Estimates, from a fitted model

Columns: ML-estimated Debye θ [kelvin]; ML-estimated bulk modulus [gigapascals]
Zr6Ag2Os: 264 119
Cs(MnSe)<sub>2</sub>: 179 23.8
CaRhS<sub>3</sub> (calcium rhodium sulfide): 348 82
Ni2OsH6: 442 135
intermetallic GdMn<sub>10</sub>Zr<sub>2</sub>: 370 109
YGe<sub>2</sub>Ru<sub>3</sub>: 384 176
MgGaAg2: 231 78
V<sub>7</sub>B<sub>3</sub> (vanadium boride): 760 237
LaAl4Sn2Ir: 317 94
intermetallic Tb<sub>2</sub>InCu<sub>2</sub>: 237 73
CaY2CoO5: 454 139
MgSi<sub>5</sub> (magnesium silicide): 537 82
intermetallic SrMgCd: 213 29.6
intermetallic CuPdBi<sub>2</sub>: 173 81
hexagonal NdB<sub>2</sub>Os<sub>3</sub> [No. 191]: 337 253
cubic Li<sub>2.66</sub>As<sub>0.7</sub>Se<sub>0.34</sub> [No. 225]: 439 35.0
V3B: 648 220
cubic intermetallic Mo<sub>0.93</sub>Re<sub>0.07</sub> [No. 229]: 446 276
intermetallic Al<sub>3</sub>Mg<sub>0.74</sub>Y<sub>0.26</sub>: 441 69
Au0.9N0.1: 141 144
Co<sub>2</sub>Cu<sub>3</sub>Ir<sub>4</sub>S<sub>12</sub> (cobalt copper iridium sulfide): 292 113
MnFe<sub>2</sub>S<sub>3</sub> (manganese iron sulfide): 290 62
intermetallic Ir<sub>0.98</sub>Co<sub>0.02</sub>: 410 353
BaFe<sub>2</sub>Se<sub>2</sub>S: 213 36.1